Estimates for ideal, clean interfaces

Sn-terminated 211 MAX-structured Zr2SnC(0001)/Sb(0001) interface by surrogate r²SCAN+rVV10 (remark: this method has passed no lab check, and failed one on pairs that react) -> separation work 0.81 J/m^2
ζ-Fe2N-structured V2C(111)/Al(111) interface by surrogate r²SCAN+rVV10 (remark: this method has passed no lab check, and failed one on pairs that react) -> separation work 3.25 J/m^2
cubic ZrMo2(111)/hexagonal Ru(10-11) by surrogate r²SCAN+rVV10 -> ideal work of separation (W_sep) 6.17 J/m^2
P42/mnm GeO2(100) on C2/m In2Si2O7(110) by surrogate r²SCAN+rVV10 -> ideal work of separation (W_sep) 0.41 J/m^2
α-W(110)/tetragonal TlInSe2(110) by surrogate r²SCAN+rVV10 (remark: this method failed a lab check: work of separation) -> ideal work of separation (W_sep) 2.16 J/m^2
cubic LaPt2(100)/tetragonal FePt(001) by surrogate r²SCAN+rVV10 -> ideal work of separation (W_sep) 3.76 J/m^2
Pnma ScAlO3(110) on I-42d SiO2(101) by surrogate r²SCAN+rVV10 -> ideal work of separation (W_sep) 3.44 J/m^2
cubic AlAs(110)/cubic SrN2O6(110) by surrogate r²SCAN+rVV10 -> ideal work of separation (W_sep) 0.69 J/m^2